Estimated by a model fitted to DFT

compound	theory	remark	work of separation [J/m²]
Zr-ended SrZrO3 (101) with a Cd (0001) overlayer	ML-estimated r²SCAN+rVV10	this method failed a lab check: a work of adhesion's change between two substrates	0.64
I4/mmm Y2BiO2(001) on Fm-3m CaS(100)	ML-estimated r²SCAN+rVV10	this method failed a lab check: work of separation	1.09